# Surrogate-model predictions for possibly hypothetical materials (not simulated directly)

ML-r²SCAN run on Ni3Si/GaN (10-10) contact finished: interface energy E_int = 1.86 J/m²